These calculated values have been blurred a little, so none is exact

4H-SiC, complex of F on the C site and P substituting for C
functional: approximate HSE06
binding energy for F_C(+1) + P_C(+1) → F_C–P_C(+2): 0.58 eV

bixbyite In2O3, Si in place of one In atom beside Ga substituting for In
functional: approximate HSE06
binding energy when E_F lies at the conduction band's bottom: 0.19 eV

HfZrO4 in Pc, vacant Zr site beside Ta substituting for Hf, an ordered alloy
functional: approximate HSE06
remark: Ta_Hf–v_Zr can rearrange into a lower defect; v_Zr can rearrange into a lower defect
complex binding energy with E_F at mid-gap: 0.77 eV

α-Al2O3, Ge replacing an Al atom next to an O_i interstitial
functional: approximate HSE06
fixed-charge binding energy (q = -1): 0.88 eV

diamond cubic Si in Fd-3m, nearest-neighbor pair of Ge on the Si site and C substituting for Si
functional: approximate HSE06
pair binding energy for a Fermi level at the valence band's top: -0.03 eV